{"compound": "Pd2Ir2O5", "space_group": "P1", "method": "ML-r2SCAN+rVV10", "spin polarization ratio at the Fermi energy (absolute value) [%]": 2}
{"compound": "SrRaP3O2N5", "space_group": "P21/c", "system": "C on N's site, in the growth that favours it most", "method": "ML-r2SCAN with HSE06 band edges", "remark": "further charges may be stable", "defect formation energy at the valence band maximum (q = -1) [eV]": 4.2}
{"compound": "Li3Y2Mg3GaP6", "space_group": "P21212", "method": "ML-DFT-r2SCAN", "highest thickness coupling coefficient k_t² [%]": 0.2}
{"compound": "Rb3TaSe4", "space_group": "Pnma", "system": "(010) surface", "method": "ML-DFT-r2SCAN", "energy of occupied surface states above the valence band maximum [eV]": 0.18}
{"compound": "SrLa2B18", "space_group": "P4/mmm", "method": "ML-DFT-r2SCAN", "elastic stiffness C33 [GPa]": 460}
{"compound": "YAl2CrBW", "space_group": "R-3m", "method": "ML-DFT-r2SCAN", "imaginary part of the interband dielectric function at 1.25 eV": 26}
{"compound": "ScV2SnPd7W", "space_group": "P4/mmm", "method": "ML-DFT-r2SCAN", "lightness in the CIE L*a*b* color space": 79}
{"compound": "Na2MnCeSe4", "space_group": "P2/m", "method": "ML-DFT-r2SCAN", "DOS effective mass m*_DOS (holes) [mₑ]": 3.6}
{"compound": "Ti3Ni4P4", "space_group": "I-42m", "method": "ML-DFT-r2SCAN", "highest shear-mode piezoelectric charge coefficient [pC/N]": 2.9}
{"compound": "HfCoRhAu", "space_group": "Pmmm", "method": "ML-DFT-r2SCAN", "N(EF) including spin-orbit coupling [per eV per atom]": 0.29}
{"compound": "Zr8Nb14Al3Ni4", "space_group": "Pmma", "method": "ML-DFT-r2SCAN", "elastic stiffness C13 [GPa]": 106}
{"compound": "Y12Bi6Sb9Se4", "space_group": "P63/m", "method": "ML-r2SCAN+rVV10", "bulk modulus divided by modulus of rigidity": 1.7}
{"compound": "CdPb2Bi2", "space_group": "I4/mmm", "method": "ML-r2SCAN+rVV10", "N(EF) including spin-orbit coupling [per eV per atom]": 0.42}
{"compound": "Co3IrSi4", "space_group": "I4/mmm", "method": "ML-DFT-r2SCAN", "imaginary part of the interband dielectric function at 1.25 eV": 18}
{"compound": "Mg3BeIn8S16", "space_group": "P2/m", "method": "ML-r2SCAN+rVV10", "elastic modulus [GPa]": 79}
{"compound": "Pb(001) on Sn-ended Zr2SnC(0001) (211 MAX structure)", "method": "ML-r2SCAN+rVV10", "remark": "this method failed a lab check", "contact angle [degrees]": 0}
{"compound": "LaMg2Au2Zn2", "space_group": "R-3m", "method": "ML-DFT-r2SCAN", "spectral width of the hyperbolic regime [eV]": 0.00}
{"compound": "PbMg39O40", "space_group": "P-1", "method": "ML-r2SCAN shifted to the HSE06 gap", "linear absorption coefficient (direct transitions, 589 nm) [per μm]": 0}
{"compound": "Mn8Ga3GeP4O26", "space_group": "C2/c", "method": "ML-r2SCAN+U", "frequency of the highest phonon mode [cm⁻¹]": 1116}
{"compound": "CaPt2Al2", "space_group": "P4/nmm", "method": "ML-DFT-r2SCAN", "E_coh with spin-orbit coupling [eV atom⁻¹]": 5.0}
{"compound": "Y2Be12Zn4Ga", "space_group": "P-6m2", "method": "ML-DFT-r2SCAN", "bulk modulus divided by modulus of rigidity": 1.10}
{"compound": "AgTlO2", "space_group": "R-3m", "system": "at 300 K", "method": "ML-DFT-r2SCAN", "percentage share of four-phonon interactions in the scattering of heat-conducting phonons": 23}
{"compound": "Ca2Ni5Ga5", "space_group": "Pmmm", "method": "ML-DFT-r2SCAN", "product of resistivity and electron mean free path along the most favourable axis [×10⁻¹⁶ Ω m²]": 9}
{"compound": "KPrS2 (10-14)/RbCl (110) heterointerface", "method": "ML-r2SCAN+rVV10 with HSE06 band edges", "remark": "4f levels left out", "conduction-band edge of KPrS2 above that of RbCl [eV]": -1.0}